# Values estimated by a neural network for known or invented materials (not simulated directly)

tetragonal Hf2Pt9Al (P4/mmm)
functional: ML-r2SCAN
volume: 16 Å³/atom

hexagonal Hf4Li3 (P6/mmm)
functional: ML-r2SCAN
volume: 19 Å³/atom

triclinic Cr3TeCl7 (P-1)
functional: ML-r2SCAN+rVV10
volume: 24 Å³/atom

CoHf6N4 (Cmcm)
functional: ML-r2SCAN
volume: 13 Å³/atom

orthorhombic Ti4NiAl3 (Pmma)
functional: ML-r2SCAN
volume: 15 Å³/atom

triclinic Ag18Bi5AlSe18 (P1)
functional: ML-r2SCAN+rVV10
volume: 24 Å³/atom

orthorhombic Ba5Ta2O10 (Cmc21)
functional: ML-r2SCANh
volume: 17 Å³/atom

orthorhombic GdAlWO6 (Pna21)
functional: ML-r2SCAN
volume: 11 Å³/atom

GaAs3O6 (Cmc21)
functional: ML-r2SCANh
volume: 16 Å³/atom

Ra12Na25Th5In8 (Imma)
functional: ML-r2SCAN
volume: 39 Å³/atom

trigonal Y2Co6In (P-3m1)
functional: ML-r2SCAN
volume: 16 Å³/atom

Pd7Ag4Au (P-1)
functional: ML-r2SCAN
volume: 16 Å³/atom

tetragonal CsRaScTeO6 (P4/nmm)
functional: ML-r2SCAN
volume: 14 Å³/atom

rhombohedral Ba6Ca6Cd(CO3)13 (R3)
functional: ML-r2SCAN
volume: 13 Å³/atom

LiPaGa2 (P4/mmm)
functional: ML-r2SCAN
volume: 19 Å³/atom

orthorhombic YZnIn4 (Immm)
functional: ML-r2SCAN
volume: 24 Å³/atom